formula & space group & functional & universal anisotropy index \\
\hline
K3LiAs2O7 & C2221 & ML-r²SCAN & 0.39 \\
Cs2Ca2HfNb2O10 & P21 & ML-r²SCAN & 1.58 \\
La3SiPd2Sn3 & P-62m & ML-r²SCAN & 0.284 \\
Nb6InSi & P-4 & ML-r²SCAN & 0.56 \\
LuNi4As & Cmmm & ML-r²SCAN & 0.182 \\
AlNbN & Pnma & ML-r²SCAN & 0.55 \\
TbY2Os2RuO12 & P-1 & ML-r2SCAN+rVV10 & 0.66 \\
cesium graphite (CsC8) & Fddd & ML-r²SCAN & 15.7 \\